Machine-learning estimates, not calculations

Formula, Space group, System, Theory, Migration barrier [eV]
diamond-cubic germanium, "Fd-3m, cubic", "diffusion of Ge-site I via Ge vacancies, 1- charge state", estimated DFT-r2SCAN, 1.45
zinc blende cadmium(II) telluride, "F-43m, cubic", "Sb diffusing interstitially, 1- charge state", ML-DFT-r2SCAN, 0.66
tetragonal zirconium oxide, "P42/nmc, tetragonal", "Au diffusing interstitially, 1- charge state", ML-DFT-r2SCAN, 1.31
TaN, P-6m2, "Co migration by the vacancy mechanism, WC-type, on N's site, paired with a vacancy of N", ML-DFT-r2SCAN, 4.79
4H-carborundum, "P63mc, hexagonal", "diffusion of Si-site In via Si vacancies, 3+ charge state", ML-DFT-r2SCAN, 5.17
bcc wolfram, "Im-3m, cubic", diffusion of W-site Li via W vacancies, ML-predicted DFT-r2SCAN, 1.75
Cu2O, Pn-3m, "C migration by the interstitial mechanism, cuprite, charge +4", ML-estimated DFT-HSE06, 1.35
wurtzite beryllium monoxide, "P63mc, hexagonal", "diffusion of O-site S via O vacancies, 2+ charge state", surrogate DFT-HSE06, 2.59